Surrogate-model predictions

Within estimated r²SCAN+rVV10, Ba2ZrS4(001) covered by HfC(100) (remark: this method failed a lab check: work of separation) is found to have a work of separation of 0.72 J/m².
ScPt(110) covered by Mo2N(001) was studied in estimated r²SCAN+rVV10, where its work of separation equals 2.86 J/m².
Within estimated r²SCAN+rVV10, CuCrO2(1-102) covered by NaInSe2(01-12) is found to have a work of separation of 0.58 J/m².
Within estimated r²SCAN+rVV10, P21/c Ca3WO6(010) on Pnma LaGaO3(100) is found to have a work of separation of 2.67 J/m².
Pm-3m ScPt3(100) on Fm-3m PbS(100) was studied in estimated r²SCAN+rVV10 (remark: this method failed a lab check: work of separation), where its work of separation equals 1.87 J/m².
V2GaC(0001) covered by LuS(100) was studied in estimated r²SCAN+rVV10, where its work of separation equals 2.52 J/m².
AlSb(111)B covered by CuPN2(100) was studied in estimated r²SCAN+rVV10, where its work of separation equals 2.28 J/m².
Within estimated r²SCAN+rVV10, SrF2(110) covered by BaTe2(112) is found to have a work of separation of 0.58 J/m².
K2O(111) covered by SrRuO3(010) was studied in estimated r²SCAN+rVV10 (remark: this method failed a lab check: work of separation), where its work of separation equals 1.61 J/m².
Within estimated r²SCAN+rVV10, CaZrO3(100) covered by Rb2O(110) is found to have a work of separation of 1.12 J/m².
Within estimated r²SCAN+rVV10, Co2B(101) covered by hexagonal La(0001) is found to have a work of separation of 3.56 J/m².
Within estimated r²SCAN+rVV10, Pm-3m TmAu(100) on R-3m KSmS2(0001) (remark: this method failed a lab check: work of separation) is found to have a work of separation of 0.44 J/m².
P4mm PbTiO3(100) on P-43m Cu3NbSe4(100) was studied in estimated r²SCAN+rVV10, where its work of separation equals 0.97 J/m².
BiGaO3(001) covered by fcc Co(100) was studied in estimated r²SCAN+rVV10 (remark: this method failed a lab check: work of separation), where its work of separation equals 1.32 J/m².
cubic TaN(100) covered by TaRu(101) was studied in estimated r²SCAN+rVV10, where its work of separation equals 4.07 J/m².
Within estimated r²SCAN+rVV10, K(111) covered by Pt(100) is found to have a work of separation of 1.96 J/m².